Surrogate-model predictions

{"compound": "hexagonal NiAs(10-10) deposited on orthorhombic NiGe(001)", "method": "ML-estimated r2SCAN+rVV10", "work of separation [J/m²]": 1.9}
{"compound": "orthorhombic NiGe(001) deposited on trigonal CaCd2As2(10-11)", "method": "ML-estimated r2SCAN+rVV10", "remark": "this method failed a lab check: work of separation", "work of separation [J/m²]": 1.08}